formula; symmetry; system; method; remark; result
monoclinic Sb2TeSe2(1 1 -1) surface; P2_1/c; from the bulk band edges; ML-DFT-HSE06; -; ionization potential 5.3 eV
amorphous Al66Ca21Si13 oxide; -; -; ML-r2SCAN+rVV10; a learned potential made the glass; formation energy -3.2 eV/atom
Cu7Bi; Fm-3m; -; ML-DFT-r2SCAN; -; bulk modulus 126 GPa
triclinic Al2GeO5; P1; Si at the Al position (SiAl); ML-DFT-HSE06; further charges may be stable; transition level above valence band (+1/0) 5.3 eV
triclinic SrSi7P10; P1; La at the Sr position (LaSr); ML-r2SCAN with HSE06 band edges; further charges may be stable; transition level above valence band (+1/0) 1.3 eV
cubic BaLa3As (barium lanthanum arsenide); Pm-3m; -; ML-r2SCAN+rVV10; -; plasma frequency 3.0 eV
tetragonal GdPt3P (gadolinium platinum phosphide); P4mm; -; ML-r2SCAN+rVV10; -; energy of formation -1.1 eV per atom
SiO2/HfO2 (amorphous, oxide dipole layer with U/Ta = 75/25); -; -; ML-DFT-r2SCAN; "a learned potential made the glass; this method failed a lab check; the HfO2 is largely crystalline"; threshold shift -0.26 V
Fm-3m NiSi2(110) on C2/m CuAl(11-2); -; -; ML-r2SCAN+rVV10; this method failed a lab check; work of separation 2.4 J/m²
glassy Ga14Si34S52; -; -; ML-r2SCAN+D3; a learned potential made the glass; estimated gap without tail states 2.1 eV
Hf3Ti8Al8H3Os6; R3m; -; ML-DFT-r2SCAN; -; plasma frequency 1.5 eV
orthorhombic TlNi3Ge24Se8; Imm2; -; ML-DFT-r2SCAN; without LO-TO splitting; top optical phonon 306 cm⁻¹